Estimates for ideal, clean interfaces

- film of B2 LiTl (110) on face-centered cubic Au (111): ML-estimated r²SCAN+rVV10 work of separation W_sep 1.9 J m⁻²
- film of Cu3Au-type VIr3 (111) on cubic Ir (110): ML-estimated r²SCAN+rVV10 work of separation W_sep 5.23 J m⁻²
- Cmcm YGe(001) on R-3m RbLaS2(0001): ML-estimated r²SCAN+rVV10 (remark: this method failed a lab check: work of separation) work of separation W_sep 0.2 J m⁻²
- film of body-centered cubic Ta (100) on hexagonal WN (10-10): ML-estimated r²SCAN+rVV10 work of separation W_sep 4.1 J m⁻²
- film of CuAu-type NbIr (101) on cubic Ge (100): ML-estimated r²SCAN+rVV10 (remark: this method failed a lab check: work of separation) work of separation W_sep 2.59 J m⁻²
- film of orthorhombic Ru2Si (100) on hexagonal CdSe (10-10): ML-estimated r²SCAN+rVV10 (remark: this method failed a lab check: work of separation) work of separation W_sep 2.09 J m⁻²
- CuAu(101) on TaN-ended TaN(0001) (ε-TaN structure): ML-estimated r²SCAN+rVV10 (remark: this method has passed no lab check, and failed one on pairs that react) work of separation W_sep 1.94 J m⁻²
- film of inverse perovskite Ti3InN (110) on cubic Cs2PbCl6 (110): ML-estimated r²SCAN+rVV10 (remark: this method failed a lab check: work of separation) work of separation W_sep 2.31 J m⁻²